Rough figures, taken from calculations and perturbed at random.

The approximate r2SCAN+rVV10 with HSE06 band edges data give the conduction-band offset (film minus the substrate) for tetragonal HgCdTe2(100) [zincblende (110)] deposited on orthorhombic Ag2SiO3(010) as about -0.68 eV.
For orthorhombic SnS(100) deposited on cubic CeO2(111), the conduction-band offset (film minus the substrate) expected from approximate r2SCAN+rVV10 with HSE06 band edges is 0.5 eV.
Approximate r2SCAN+rVV10 with HSE06 band edges conduction-band offset (film minus the substrate) for orthorhombic CsS(011) deposited on cubic Ge(110): about 1.57 eV.
Here the conduction-band offset (film minus the substrate) for Fm-3m PbS(111) on C2/c Bi2Se3O10(100) is given by approximate r2SCAN+rVV10 with HSE06 band edges as 0.23 eV.
For the conduction-band offset (film minus the substrate) for rock-salt LiH(100) deposited on orthorhombic Au2O3(110), the approximate r2SCAN+rVV10 with HSE06 band edges value is 0.40 eV.
Approximate r2SCAN+rVV10 with HSE06 band edges predicts the conduction-band offset (film minus the substrate) for orthorhombic CrSBr(001) deposited on cubic MgSe2(100) to be about -1.96 eV.
For the conduction-band offset (film minus the substrate) of rhombohedral Ga2O3(01-12) deposited on orthorhombic Ge2ON2(110), approximate r2SCAN+rVV10 with HSE06 band edges yields about -0.20 eV.
Turning to rock-salt MgO(100) deposited on rhombohedral B6As(10-11), the approximate r2SCAN+rVV10 with HSE06 band edges conduction-band offset (film minus the substrate) amounts to 3.90 eV.
With approximate r2SCAN+rVV10 with HSE06 band edges, the conduction-band offset (film minus the substrate) for trigonal InSiTe3(0001) deposited on rhombohedral NaHoS2(0001) (remark: 4f levels left out) is -2.75 eV.
We consider P21/c La2SiO5(100) on Cmcm La3TaO7(110), for which the approximate r2SCAN+rVV10 with HSE06 band edges conduction-band offset (film minus the substrate) is 1.26 eV.
In this work, the conduction-band offset (film minus the substrate) for P42/nmc Zn3P2(001) on P-4m2 InGaP2(001) [zincblende (100)] at the approximate r2SCAN+rVV10 with HSE06 band edges level is about 0.23 eV.
The value we adopt for the approximate r2SCAN+rVV10 with HSE06 band edges conduction-band offset (film minus the substrate) of orthorhombic MgB7(010) deposited on monoclinic BiSe2(100) is about 1.10 eV.
